Machine-learning estimates, not calculations

WS2(0001) covered by hexagonal MoS2(0001)
functional: ML-predicted r2SCAN+rVV10
work of separation: 0.38 J/m²

IrO2(110) covered by YIr2(110)
functional: ML-predicted r2SCAN+rVV10
work of separation: 3.43 J/m²